Calculated results with some random noise added

| formula | symmetry | case | theory | remark | result |
|---|---|---|---|---|---|
| InGaZnO4 | P2/m | complex of substitutional Hf on the In site and F at an interstitial site at nearest-neighbour separation, an ordered alloy | approximate HSE06 | the host may rearrange around Hf_In–F_i(+1); Hf_In–F_i can rearrange into a lower defect; F_i can rearrange into a lower defect | binding energy for Hf_In(+1) + F_i(0) → Hf_In–F_i(+1) 0.85 eV |
| beta-Ga2O3 | C2/m | 1NN complex of substitutional S on the O site with an extra O atom between lattice sites | approximate HSE06 | S_O–O_i(+4) can rearrange into a lower defect; S_O–O_i(+4) may not be converged; the host may rearrange around S_O–O_i(+4); S_O(+4) may not be converged; the host may rearrange around S_O(+4) | binding energy (attraction positive) for S_O(+4) + O_i(0) → S_O–O_i(+4) 1.34 eV |
| cubic Sc2O3 | Ia-3 | Mg_Sc-N_O pair | approximate HSE06 | - | binding energy (positive if they attract) (Mg_Sc(-1) + N_O(-1) → Mg_Sc–N_O(-2)) -0.73 eV |
| wurtzite ZnO | - | complex of substitutional Li on the Zn site and Si on the Zn sublattice at nearest-neighbour separation | approximate HSE06 | a level of Li_Zn(0) may be missing; Li_Zn probably holds its hole too weakly here | binding energy (positive if they attract) (between neutral defects) 3.26 eV |
| wurtzite AlN | P63mc | Sc on the Al site next to a H interstitial | approximate HSE06 | - | binding energy, neutral complex from neutral partners 0.2 eV |
| monoclinic HfO2 | P21/c | F on O's site next to a vacancy of Hf | approximate HSE06 | the host may rearrange around F_O–v_Hf(+1); the host may rearrange around v_Hf(0) | stabilization energy of the pair in F_O(+1) + v_Hf(0) → F_O–v_Hf(+1) -0.35 eV |
| bulk 2H-MoS2 | - | single C atom replacing S next to P at a site normally held by S | approximate HSE06 | - | complex binding energy for total charge -1 0.32 eV |
| beta-Si3N4 | - | nearest-neighbour pair of the C-on-Si substitution and a vacant N site | approximate HSE06 | C_Si–v_N can rearrange into a lower defect | binding energy for C_Si(-1) + v_N(-1) → C_Si–v_N(-2) 2.15 eV |
| 4H-SiC | - | Ti replacing a Si atom beside Si replacing a C atom | approximate HSE06 | - | binding energy (Fermi level at the valence band's top) 1.05 eV |
| La2O3 | - | Ga_La-V_La pair in the -3 charge state, hexagonal | approximate HSE06 | - | long-range migration barrier (within the (0 0 1) plane) 1.9 eV |
| zinc-blende GaP | F-43m | O_P-Si_Ga complex | approximate HSE06 | - | binding energy for all-neutral constituents 1.54 eV |
| BN | F-43m | N vacancy | approximate HSE06 | v_N can rearrange into a lower defect | transition level above valence band (+3/+2) 0.48 eV |
| CuAu-I ordered InGaAs2 | - | nearest-neighbor pair of a missing As atom and Be in place of one Ga atom, an ordered alloy | approximate HSE06 | - | binding energy when E_F lies at the conduction band's bottom 0.5 eV |
| 2H-WSe2 | P63/mmc | complex of P in place of one Se atom and a P atom occupying a Se site | approximate HSE06 | P_Se–P_Se(0) has its parts in two layers; P_Se–P_Se(-1) has its parts in two layers | 0/-1 thermodynamic level (from VBM) -0.28 eV |
| c-Si | - | C on Si's site next to a vacancy of Si | approximate HSE06 | - | ε(+1/0) − E_V 0.57 eV |
| Y3Al5O12 | Ia-3d | As migration by the interstitial mechanism, garnet, charge -1 | approximate r2SCAN | In r2SCAN a form with the displaced host atom further from the guest, or the host further rearranged, lies up to 0.4 eV below the lowest compact form; The lowest form's or the saddle's largest moves, in the smaller cell and then in HSE06, add up to over 0.8 Å, so HSE06's value is less sure | migration barrier (in all three dimensions) 1.06 eV |
| diamond | - | 1NN complex of a single Al atom replacing C with substitutional Be on the C site | approximate HSE06 | - | association energy for Al_C(-1) + Be_C(0) → Al_C–Be_C(-1) 4.62 eV |
| sapphire (Al2O3) | - | substitutional La on the Al sublattice paired with an O atom at an interstitial site | approximate HSE06 | - | pair binding energy for a Fermi level at the conduction band's bottom 0.74 eV |
| wurtzite BeO | - | nearest-neighbour pair of the Be vacancy and one B atom in place of a host Be atom | approximate HSE06 | - | binding energy (positive if they attract) (B_Be(-1) + v_Be(-2) → B_Be–v_Be(-3)) -0.35 eV |
| wurtzite GaN | - | substitutional Mg on the Ga site with As substituting for N as its nearest neighbour | approximate HSE06 | As_N–Mg_Ga(+3) has rearranged away from the named sites; As_N–Mg_Ga can rearrange into a lower defect | equilibrium binding energy at the valence band's top 2.07 eV |
| rutile SnO2 | - | Zn replacing a Sn atom paired with a H atom at an interstitial site | approximate HSE06 | - | binding energy in the neutral charge state 1.8 eV |
| zinc-blende AlAs | - | complex of O on the As site and a H_i interstitial | approximate HSE06 | - | binding energy of the neutral pair 2.46 eV |
| α-quartz GeO2 | P3121 | Y on the Ge site | approximate HSE06 | Y_Ge can rearrange into a lower defect; the host may rearrange around Y_Ge(+1); the host may rearrange around Y_Ge(+2); a lower state of Y_Ge(+2) may be missing | transition level above valence band (+2/+1) 0.8 eV |
| MgO | Fm-3m | Al_Mg-F_O complex | approximate HSE06 | - | binding energy for E_F pinned at mid-gap -0.5 eV |
| α-quartz SiO2 | - | carbon in place of one oxygen atom | approximate HSE06 | - | thermodynamic charge transition level (0/-1) from the valence band 4.95 eV |
| zinc-blende GaAs | F-43m | In_Ga substitutional defect immediately neighbouring N at a site normally held by As | approximate HSE06 | - | binding energy for all-neutral constituents 0.94 eV |
| Ge | Fd-3m | migration of interstitial Mg, diamond-cubic, charge +2 | approximate r2SCAN | - | rate-limiting migration barrier (in all three dimensions) 0.97 eV |
| LiTaO3 | R3c | As in interstitial configuration in charge state +3, rhombohedral | approximate r2SCAN | - | energy barrier for diffusion (excluding formation) (in all three dimensions) 2.99 eV |
| sinoite (Si2N2O) | - | B_Si-N_O complex | approximate HSE06 | - | transition level below conduction band (0/-1) 4.66 eV |
| InP | - | mobile interstitial Pt, q = 0, zinc-blende | approximate HSE06 | - | migration barrier (in all three dimensions) 0.78 eV |
| monoclinic ZrO2 | - | Ti replacing a Zr atom next to an extra, interstitial O atom | approximate HSE06 | - | 0/-2 thermodynamic level (from VBM) 2.21 eV |
| zinc-blende ZnTe | - | diffusing Cr interstitials in charge state +1, unpaired electrons: 5 | approximate HSE06 | - | long-range migration barrier (in all three dimensions) 0.65 eV |